Predictions of a model fitted to DFT for real and hypothetical materials:

Crystal; Symmetry; Theory; Reflectivity at the bottom of the spectral dip [%]
Au7Mg12Y; #194; ML-r²SCAN; 68.1